{"formula": "Sc₄Bi₃SbRhO₇", "sg": "P312", "xc": "ML-r²SCAN+rVV10", "estimated band gap [eV]": 0.0}
{"formula": "NiAlO₃", "sg": "R3̄", "xc": "ML-r²SCAN", "estimated band gap [eV]": 0.5}
{"formula": "Na₂TlLaI₆(101̄0) slab", "sg": "R3", "xc": "ML-r²SCAN+rVV10", "surface energy [J/m²]": 0.2}
{"formula": "Pb₂Ti₅O₁₂", "sg": "P2₁/m", "case": "paired Pb-on-Ti and Ti-on-Pb antisites, charge: 0", "xc": "ML-r²SCAN+U", "energy to exchange two nearby atoms [eV]": 2.0}
{"formula": "KTaO₃/Ba₀.₅Ca₀.₅Hf₀.₂₅Sn₀.₇₅O₃ heterojunction, pseudomorphic on KTa₀.₅Nb₀.₅O₃(001)", "xc": "an ML model of a dielectric-dependent hybrid+SOC", "remark": "this method failed a lab check", "hole barrier from the first layer into the second [eV]": 0.4}
{"formula": "Mg₂CuAuP₂", "sg": "Pm", "xc": "ML-r²SCAN", "formation energy [eV per atom]": -0.4}
{"formula": "SiS₂", "sg": "P2₁/c", "case": "As on the Si site", "xc": "ML-r²SCAN with HSE06 band edges", "remark": "further charges may be stable", "transition level above valence band (+1/0) [eV]": 1.8}
{"formula": "KIn₂NpS₆", "sg": "R3", "xc": "ML-r²SCAN+rVV10", "hole mass [m_e]": 6}
{"formula": "Hf₃Rh₅/ZnTe(001) interface", "xc": "ML-r²SCAN", "interface energy [J/m²]": 1.0}
{"formula": "YLiSnTe3", "sg": "P1", "xc": "ML-r²SCAN+rVV10", "formation energy [eV per atom]": -1.1}
{"formula": "ZrMo₃Te₆I₂", "sg": "P6₃/mmc", "xc": "ML-r²SCAN+rVV10", "hole mass [m_e]": 1.4}
{"formula": "Nd(HCO₂)₃", "sg": "R3m", "xc": "ML-r²SCAN", "formation energy [eV per atom]": -1.6}
{"formula": "amorphous SiO₂ with a W₃Ir overlayer", "xc": "ML-r²SCAN", "remark": "a learned potential made the glass", "unrelaxed work of separation [J/m²]": 1.6}
{"formula": "Nb₆C₅/In₂AsP(001) interface", "xc": "ML-r²SCAN", "interface energy [J/m²]": 0.9}
{"formula": "GaAs0.375Sb0.625/Ge on In0.5Ga0.5P(001)", "xc": "ML-HSE06+SOC", "remark": "this method failed a lab check", "electron barrier from the first layer into the second [eV]": -0.2}
{"formula": "Sc2RuIr", "sg": "Fm-3m", "xc": "ML-r²SCAN+rVV10", "bulk modulus [GPa]": 173}